Estimated by a model fitted to DFT

Formula & Functional & Remark & Work of separation [J/m²] \\
\hline
Fm-3m YB12(110) on Fm-3m CsF(110) & ML-r2SCAN+rVV10 & this method failed a lab check: work of separation & 1.01 \\
BaPd(010)/RuO$_{2}$(100) interface & ML-r2SCAN+rVV10 & - & 2.14 \\
Pbcn AlTaO4(010) on P2/c MgWO4(010) & ML-r2SCAN+rVV10 & - & 1.86 \\
CsCl(100)/BaCu$_{2}$O$_{2}$(001) interface & ML-r2SCAN+rVV10 & - & 0.66 \\
Ag$_{3}$Sn(021)/bcc W(110) interface & ML-r2SCAN+rVV10 & - & 3.08 \\
F-43m ScPtSb(110) on F-43m ZnTe(100) & ML-r2SCAN+rVV10 & - & 0.97 \\
AuSn(10$\bar{1}$1)/TbAs(100) interface & ML-r2SCAN+rVV10 & - & 1.19 \\
Mg(10$\bar{1}$1)/Ta$_{5}$B$_{6}$(010) interface & ML-r2SCAN+rVV10 & - & 2.92 \\
P21/c MoO2(10-1) on I4/mcm Ta5Si3(110) & ML-r2SCAN+rVV10 & - & 3.17 \\
W(110)/Sc-terminated ScB$_{2}$(11$\bar{2}$1) & ML-r2SCAN+rVV10 & this method has passed no lab check, and failed one on pairs that react & 2.86 \\
ScGe$_{2}$(021)/Al(100) interface & ML-r2SCAN+rVV10 & - & 1.84 \\
Pb(001) on Ta2O5(110) (B-type pentoxide structure) & ML-r2SCAN+rVV10 & this method failed a lab check: a work of adhesion's change between two substrates & 0.63 \\
PdGa(100)/GeAsSe(001) interface & ML-r2SCAN+rVV10 & this method failed a lab check: work of separation & 0.77 \\
Li(110)/YTaO$_{4}$($\bar{1}$11) & ML-r2SCAN+rVV10 & this method failed a lab check: a work of adhesion's change between two substrates & 1.2 \\
P-62m TaN(10-10) on P63/mcm Ta5N6(0001) & ML-r2SCAN+rVV10 & - & 3.56 \\
Cmcm YSi(111) on I4/mmm In(110) & ML-r2SCAN+rVV10 & - & 1.39 \\
P-3m1 Ta2C(0001) on Pbcm PbO(100) & ML-r2SCAN+rVV10 & this method failed a lab check: work of separation & 1.05 \\
HfMo$_{2}$(110)/Ca$_{2}$Si(011) interface & ML-r2SCAN+rVV10 & this method failed a lab check: work of separation & 2.42 \\
hexagonal ZnS(10$\bar{1}$0)/RbSmSe$_{2}$(0001) interface & ML-r2SCAN+rVV10 & - & 0.26 \\
Mo$_{3}$Ga(100)/ScS(100) interface & ML-r2SCAN+rVV10 & - & 2.01 \\
Ta$_{3}$B$_{2}$(110)/Os(10$\bar{1}$0) interface & ML-r2SCAN+rVV10 & - & 5.91 \\
trigonal La$_{2}$O$_{3}$(01$\bar{1}$1)/HgF$_{2}$(111) interface & ML-r2SCAN+rVV10 & - & 2.07 \\
Ti$_{3}$Al(0001)/SrTiO$_{3}$(110) interface & ML-r2SCAN+rVV10 & this method failed a lab check: work of separation & 2.6 \\
LaCu$_{2}$(10$\bar{1}$1)/BaCu$_{2}$Se$_{2}$(101) interface & ML-r2SCAN+rVV10 & this method failed a lab check: work of separation & 1.46 \\
Fe(110)/AuZn(100) interface & ML-r2SCAN+rVV10 & - & 3.46 \\
Fm-3m Cu(100) on Pm-3m Ni3Si(111) & ML-r2SCAN+rVV10 & - & 3.66 \\
Sc$_{2}$C(10$\bar{1}$0)/TiO$_{2}$(110) [P4$_{2}$/mnm] interface & ML-r2SCAN+rVV10 & this method failed a lab check: work of separation & 2.54 \\
YH$_{2}$(111)/hexagonal BN(0001) interface & ML-r2SCAN+rVV10 & this method failed a lab check: work of separation & 0.31 \\
RuAs$_{2}$(101)/RuTe$_{2}$(100) interface & ML-r2SCAN+rVV10 & - & 1.96 \\
TiB$_{2}$(10$\bar{1}$1)/Bi$_{2}$O$_{2}$Se(112) interface & ML-r2SCAN+rVV10 & this method failed a lab check: work of separation & 1.49 \\
Pbam Ru5Si3(100) on Pm-3m FeCo(110) & ML-r2SCAN+rVV10 & - & 4.26 \\
Ta$_{3}$Al$_{2}$C(110)/Nb$_{2}$Se$_{3}$(10$\bar{1}$) interface & ML-r2SCAN+rVV10 & - & 1.92 \\